Estimated by a model fitted to DFT

Compound & Space group & Case & Method & Remark & Result \\
\hline
4H-silicon carbide & - & Co$_\text{i}$–Ag$_\text{Si}$ center & ML-estimated HSE06 hybrid DFT & shallow levels aren't counted & (-1/-2) charge transition level above the VBM 2.21 eV \\
zincblende gallium phosphide & F$\bar{4}$3m & Cr$_\text{i}$–Sn$_\text{Ga}$ center & ML-estimated HSE06 hybrid DFT & shallow levels aren't counted & (+1/0) charge transition level above the VBM 1.85 eV \\